# Output of a DFT surrogate for possibly hypothetical materials (not simulated directly)

Within ML-HSE, Ge vacancy in SnGeTeSe (P21) (remark: further charges may be stable) is found to have a (0/-) acceptor level below the conduction band of 0.6 eV. A Cd antisite on the In site (CdIn) in CdIn₄As₄Te (R3m) was studied in ML-r2SCAN+rVV10 with HSE06 band edges (remark: further charges may be stable), where its (0/-) acceptor level below the conduction band equals 0.3 eV. Within ML-r2SCAN+rVV10 with HSE06 band edges, Se vacancy in In2TeSe2 (I41md) (remark: further charges may be stable) is found to have a (0/-) acceptor level below the conduction band of 0.4 eV. Within ML-r2SCAN+rVV10 with HSE06 band edges, Sn on In's site in GaInS3 (P21/m) (remark: further charges may be stable) is found to have a (0/-) acceptor level below the conduction band of 0.7 eV. Within ML-r2SCAN+rVV10 with HSE06 band edges, a Cu antisite on the Hg site (CuHg) in CuHgSBr (Pmma) (remark: further charges may be stable) is found to have a (0/-) acceptor level below the conduction band of 1.2 eV. A Ga-on-Ge substitution (GaGe) in Ba₂MgGe₂O₇ (P4̄2₁m) was studied in ML-r2SCAN with HSE06 band edges (remark: further charges may be stable), where its (0/-) acceptor level below the conduction band equals 3.9 eV. Within ML-r2SCAN+rVV10 with HSE06 band edges, F on S's site in WSeS (P-3m1) (remark: further charges may be stable) is found to have a (0/-) acceptor level below the conduction band of 0.1 eV. Within ML-HSE, a Cu-on-Ga substitution (CuGa) in Ga₂SiSe (I4̄2d) (remark: further charges may be stable) is found to have a (0/-) acceptor level below the conduction band of 1.2 eV.